Surrogate-model predictions

With ML-predicted r²SCAN+rVV10, we obtain for Cmc21 Ge2ON2(110) on R-3 ZnPdF6(01-12) an interface separation energy of 1.12 J m⁻².

Calculations on NbPd3(112) [I4/mmm]/PrHg(111) [Pm-3m] with ML-predicted r²SCAN+rVV10 yield an interface separation energy of 2.64 J m⁻².

With ML-predicted r²SCAN+rVV10, we obtain for Ti3Ge(110) [I-4]/SiO2(001) [I-42d] (remark: this method failed a lab check: work of separation) an interface separation energy of 2.72 J m⁻².

Calculations on AuZn(110) [Pm-3m]/Ti4O5(100) [I4/m] with ML-predicted r²SCAN+rVV10 yield an interface separation energy of 2.06 J m⁻².